Estimates from a network trained on simulations for possibly hypothetical materials (not first-principles results):

## InHfCo₂ in Fm3̄m, No. 225
ML-r2SCAN meta-GGA results
plasma frequency ωp: 3.8 eV